Rh6Pd5Ga4Nb6Sr [P1, No. 1] by ML-DFT-r2SCAN → intrinsic resistivity at 300 K 117 μΩ-cm
Pm-3m TmIn3 (100)/P4mm BaTiO3 (110) by ML-r2SCAN+rVV10 with HSE06 band edges (remark: this method failed a lab check; 4f levels left out) → Schottky barrier height for electrons 0.04 eV